Approximate values from a learned model for known or invented materials (not first-principles results).

Q: What does ML-r2SCAN give for BeSr4O5 [P-1] (at 300 K)?
A: The isotopically pure lattice thermal conductivity is 2.93 W/(m K).